Learned estimates of DFT results for known or invented materials (not simulated directly):

[ML-DFT (r2SCAN)] ScMo5Co4 [No. 12]: cohesive energy including spin-orbit coupling = 5.0 eV/atom
[ML-r2SCAN+rVV10] Ra3Se3Te [P21/m]: cohesive energy including spin-orbit coupling = 4.1 eV/atom
[ML-r2SCAN+rVV10] Rh2TeSBr2 [No. 8]: cohesive energy including spin-orbit coupling = 3.8 eV/atom
[ML-DFT (r2SCAN)] V12GaZn3 [No. 47]: cohesive energy including spin-orbit coupling = 4.0 eV/atom